formula; symmetry; system; method; remark; result
Cu1 Fe1 Pt1 Rh1; F-43m; -; ML-r2SCAN; -; plasma frequency 4.94 eV
PdV on amorphous SiO2; -; -; ML-r2SCAN; "a learned potential made the glass; this method failed a lab check"; effective work function 4.37 eV
C8H14S4; P-1; Ag_{S} center; ML-HSE06; further charges may be stable; transition level above valence band (0/-1) 2.80 eV
Se3 Te1 Zr2; P3m1; -; ML-r2SCAN+rVV10; -; bulk modulus 31.2 GPa
Bi1 O6 Pb1 Si1 Y1; Aea2; -; ML-r2SCAN; -; shear modulus 47.5 GPa
Pd3Pb on top of Si (001), with Cl segregated at the interface; -; -; ML-r2SCAN with HSE06 band edges; this method failed a lab check; electron barrier 0.59 eV
Al1 N3 Ti3 V2 (203) surface; P4/mmm; -; ML-PBEsol; -; surface energy 2.01 J/m2
Ba2 In3 P6 Pb2 Rh8; P-1; one phosphorus and one rhodium atom with their lattice sites swapped, charge: 0; ML-r2SCAN; -; energy to exchange two nearby atoms 2.12 eV
Cr4 Gd2 O15; P-1; -; ML-HSE06; -; predicted band gap 3.40 eV
Al0.5625Ga0.4375As0.1875P0.8125/Al0.5Ga0.5As0.9375P0.0625 interface, coherently strained to (001)-oriented GaP; -; -; ML-HSE06+SOC; this method failed a lab check; hole barrier from the first layer into the second -0.55 eV
Al2 Sr1 Te4; I4/m; -; ML-r2SCAN; -; mean lattice thermal conductivity with one isotope of each element at 300 K by the Boltzmann equation in r2SCAN 1.49 W/(m K)
famatinite AlGa3As4 (001) surface; -; -; ML-r2SCAN+rVV10; -; surface energy 1.08 J/m2
K2Hf3Si3Sn7O28; P-42m; -; ML-DD-r2SCANH with spin-orbit coupling; -; predicted band gap 5.51 eV
Te2Se; P63mc; Cl on Se's site, in the growth that favours it most; ML-r2SCAN+rVV10 with HSE06 band edges; further charges may be stable; formation energy with Fermi level in mid gap 0.16 eV
AuPb2 on top of Si (111), with Ti segregated at the interface; -; -; ML-r2SCAN; -; interface energy 0.45 J/m²
Ba2 Ni2 O10 Pt1 Sr1 Y2; C2/m; -; ML-r2SCAN and HSE06; -; electronic permittivity 4.29
Ti59Ta28P13 glass; -; -; ML-r2SCAN; "a learned potential made the glass; the modulus is about 15% above a fully relaxed glass's"; Young's modulus 127 GPa
Ge4 La5 Y1 (001) surface; P21/m; -; ML-r2SCAN; -; work function 2.43 eV
Y24Al7RuO48; Cm; -; ML-r2SCAN; -; electronic permittivity by r2SCAN 3.80
Cr33 N30 Zn8 (001) surface; P-1; -; an ML model of the study of adsorption in HSE06 (starting from r2SCAN's structures); -; adsorption energy of NH3 by HSE06 -0.85 eV
Al1 Li1 P2 S6; C2/c; -; ML-HSEsol; without LO-TO splitting; top optical phonon 633 cm-1
Sc3Sr electrode on a-ZrO2; -; -; ML-r2SCAN; "a learned potential made the glass; this method failed a lab check"; effective work function 3.52 eV
C17H19P; P-1; -; ML-HSE06; -; predicted band gap 4.30 eV
Ti2N on top of Si (111); -; -; ML-r2SCAN; -; interface energy 1.08 J/m²
In0.8125Al0.125Ga0.0625As/GaAs1−xPx (x = 0.1875) interface, coherently strained to (001)-oriented In0.5Al0.5As; -; -; ML-HSE06+SOC; this method failed a lab check; electron barrier from the first layer into the second 0.32 eV
Pd5 Te4 (10-10) surface; P-3m1; -; ML-r2SCAN+rVV10; -; work function 4.88 eV
As5 O15 Sc3; P-62m; -; ML-r2SCAN; -; energy of formation -2.14 eV/atom
P2/c InNbO4(010) on R-3m Bi2GeTe4(0001); -; -; ML-r2SCAN+rVV10; this method failed a lab check; work of separation 0.38 J/m²
WSi2 on top of β-Ga2O3 (001); -; -; ML-r2SCAN; -; interface energy 1.84 J/m²
Hf5Sn3 on top of ZnSe (001); -; -; ML-r2SCAN; -; interface energy 0.01 J/m²
Al (111) coating on MgCO3 (10−14) (calcite structure); -; -; ML-r2SCAN+rVV10 with HSE06 band edges; -; electron barrier 2.08 eV
Ga1 Ni24 O72 Sr23 (11-2) surface; P1; -; ML-r2SCAN; -; surface energy 1.01 J/m2